formula; space group; functional; remark; result
Ba4GeSe2; No. 122; ML-r²SCAN; -; m_h 1.2 m_e
amorphous Lu2O3/P2O5-doped HfO2 (7.3 mol% Lu2O3 and 4.5 mol% P2O5); -; ML-r²SCAN; a learned potential made the glass; static dielectric constant 17
AlAg3(201) slab; No. 65; ML-r²SCAN; -; workfunction 4.5 eV
a-S64Se25Pb11; -; ML-r2SCAN with HSE06's shift; "a learned potential made the glass; this method failed a lab check"; estimated optical band gap E_g from the Tauc plot 1.6 eV